Machine-learning estimates, not calculations

We ran surrogate r2SCAN+rVV10 on the ZrGe₂ (010)/HfIr₃ (100) interface and found that its work of separation is 6 J/m².
When the Co₂AlSi₂ (0001)/ZrN (100) interface is calculated with surrogate r2SCAN+rVV10, the work of separation is 2.4 J/m².
We ran surrogate r2SCAN+rVV10 on Fd-3m Pd13Te3(100) on F-43m ZnTe(100) (remark: this method failed a lab check: work of separation) and found that its work of separation is 1.6 J/m².
When I4/mmm In(001) on Fm-3m ZrO2(110) is calculated with surrogate r2SCAN+rVV10 (remark: this method failed a lab check: work of separation), the work of separation is 0.8 J/m².
We ran surrogate r2SCAN+rVV10 on the NbB₂ (101̄1)/Ta₅N₆ (0001) interface and found that its work of separation is 2.8 J/m².
When the SrPd₅ (0001)/IrGe (001) interface is calculated with surrogate r2SCAN+rVV10, the work of separation is 3.4 J/m².
When P63/mcm Ta5N6(10-10) on Pm-3m TbMg(100) is calculated with surrogate r2SCAN+rVV10, the work of separation is 4.4 J/m².
When the LaZn₅ (101̄0)/NdSF (001) interface is calculated with surrogate r2SCAN+rVV10 (remark: this method failed a lab check: work of separation), the work of separation is 1.4 J/m².
When the MgB₂ (101̄0)/Mo (110) interface is calculated with surrogate r2SCAN+rVV10, the work of separation is 5 J/m².
We ran surrogate r2SCAN+rVV10 on P4/mmm MnAl(001) on P4/mmm FePt(100) and found that its work of separation is 5.1 J/m².
When the Au (100)/Cu₃TaSe₄ (110) interface is calculated with surrogate r2SCAN+rVV10 (remark: this method failed a lab check: work of separation), the work of separation is 1 J/m².
When the CoAl (100)/FeP₂ (101) interface is calculated with surrogate r2SCAN+rVV10 (remark: this method failed a lab check: work of separation), the work of separation is 5.1 J/m².
We ran surrogate r2SCAN+rVV10 on the V₂AlC (0001)/ScNiBi (110) interface (remark: this method failed a lab check: work of separation) and found that its work of separation is 3.2 J/m².
When the Fe₃Al₂Si₄ (010)/Ti₅Si₃ (101̄0) interface is calculated with surrogate r2SCAN+rVV10, the work of separation is 3.6 J/m².
We ran surrogate r2SCAN+rVV10 on P63/mmc Tl(10-10) on C2/m TaTe2(20-1) and found that its work of separation is 0.7 J/m².
When the Sr (001)/Ti-terminated CaTiO₃ (010) interface is calculated with surrogate r2SCAN+rVV10 (remark: this method failed a lab check: a work of adhesion's change between two substrates), the work of separation is 1.7 J/m².
When the Ge (110)/Ba₃P₄ (100) interface is calculated with surrogate r2SCAN+rVV10, the work of separation is 1.3 J/m².
When I4/mmm TiAl3(101) on F-43m GaP(100) is calculated with surrogate r2SCAN+rVV10 (remark: this method failed a lab check: work of separation), the work of separation is 2.5 J/m².
When the cubic HfO₂ (111)/Mg₃Nb₆O₁₁ (0001) interface is calculated with surrogate r2SCAN+rVV10, the work of separation is 1.5 J/m².